| Formula | Symmetry | Case | Theory | Remark | Result |
|---|---|---|---|---|---|
| bismuth pyrotitanate | C2/m, #12 | Nb on the Ti site (NbTi) | ML-r2SCAN with HSE06 band edges | further charges may be stable | transition level above valence band (+1/0) 3.28 eV |
| Mg3Mn4Zn4Ag4O17 | Cmcm, #63 | - | ML-r2SCAN+U | - | shear modulus 54 GPa |
| a-Ge0.91Al0.09O1.52N0.29 | - | - | ML-r2SCAN+rVV10 | a learned potential made the glass | formation energy -1.56 eV/atom |
| Sc2TiIr3 | P-62m, #189 | - | ML-DFT-r2SCAN | - | formation energy -1.00 eV/atom |
| hafnium metal | P6_3/mmc, #194 | dilute solid solution of manganese | ML-DFT-r2SCAN | - | heat of solution from its element 0.42 eV |
| a-Ge57S15Te15Si13 | - | - | an ML model of a learned potential | - | density 4.35 g/cm³ |
| V(110) on CaWO4(001) (scheelite structure) | - | - | ML-r2SCAN+rVV10 | this method failed a lab check | work of separation 2.30 J/m² |
| a-Si0.8Ta0.13Al0.07O1.38N0.43 | - | - | ML-DFT-r2SCAN | a learned potential made the glass | formation energy -2.38 eV/atom |
| LaTiTa2C3N | P31m, #157 | - | ML-DFT-r2SCAN | - | shear modulus 160 GPa |
| a-TiO2-La2O3-SiO2-Nb2O5 (molar ratio 39.3:19.6:38:3.1) | - | - | ML-r2SCAN+rVV10 | a learned potential made the glass | formation energy -3.38 eV/atom |
| Bi(0001) bonded to LiTaO3(11−20) (lithium niobate structure) | - | - | ML-r2SCAN+rVV10 with HSE06 band edges | - | electron barrier 1.40 eV |
| hexagonal perovskite Ba5Nb4O15 | - | O diffusion via vacancies, ion charge: -2, path: the easiest | ML-HSE06 on a learned potential's paths | - | migration barrier 1.02 eV |
| CuSe2 | Pa-3 | - | ML-DFT-r2SCAN | - | phonon-limited resistivity at 300 K 55 μΩ cm |
| BaMgS2(010) surface | Pnma, #62 | from the bulk band edges | ML-DFT-HSE06 | - | ionization energy 5.30 eV |
| crystalline MoNb in contact with a-HfO2 | - | - | ML-DFT-r2SCAN | a learned potential made the glass; this method failed a lab check | effective work function 3.89 eV |
| a-Zr0.7Mg0.3O1.7/GaN | - | - | ML-r2SCAN with hybrid band edges | a learned potential made the glass; this method failed a lab check | electron barrier 1.51 eV |
| Cu2ZnGeTe2S2 | P21212 | - | ML-r2SCAN+rVV10 | - | hole mass 0.58 m_e |
| Gd3BiO6(110) surface | Cmc2_1, #36 | from the bulk band edges | ML-DFT-HSE06 | - | ionization energy 5.11 eV |
| FeO3(211) surface | Pm-3m, #221 | - | ML-DFT-r2SCAN | - | surface energy 0.28 J/m2 |
| a-Se79Ag21 | - | - | ML-DFT-r2SCAN | a learned potential made the glass | static dielectric constant 18.4 |
| Sr3La5Ag10Rh3 | C2/m, #12 | - | ML-DFT-r2SCAN | - | estimated band gap 0.00 eV |
| C18H20As8O2Pd | P-1 | - | ML-r2SCAN+rVV10 | - | formation energy -0.05 eV/atom |
| a-La2O3-SiO2-Ta2O5 (molar ratio 37.8:51.9:10.4) | - | - | ML-r2SCAN+rVV10 | a learned potential made the glass | density 5.49 g/cm³ |
| mercury(II) selenide(100) surface | I432, #211 | - | ML-r2SCAN+rVV10 | - | ionization energy 5.57 eV |
| Na6PbBr8(010) surface | Amm2, #38 | - | ML-r2SCAN+rVV10 | - | ionization energy 6.32 eV |
| Cu6Zn8Ge | R-3 | - | ML-DFT-r2SCAN | - | plasma frequency 5.98 eV |
| interface of AlAs0.3125P0.5Sb0.1875 with In0.4375Al0.4375Ga0.125As (substrate: GaAs(001)) | - | - | ML-HSE06 + SOC | this method failed a lab check | electron barrier from the first layer into the second 0.12 eV |
| amorphous Si97Y3 oxynitride with 33% N | - | - | ML-DFT-r2SCAN | a learned potential made the glass | formation energy -2.21 eV/atom |
| amorphous Mg61Al27Si12 oxide | - | - | ML-DFT-r2SCAN | a learned potential made the glass | formation energy -2.93 eV/atom |
| ThIn4Se8 | Pnma | (110) surface | ML-DFT-r2SCAN | - | surface energy 0.34 J/m2 |
| NaYb2F7 | Cmm2, #35 | - | ML-DFT-HSE06 | - | estimated band gap 6.29 eV |
| NaTa0.5Nb0.5O3/NaNbO3 on PrScO3(001) | - | - | an ML model of a dielectric-dependent hybrid + SOC | this method failed a lab check | hole barrier from the first layer into the second -0.06 eV |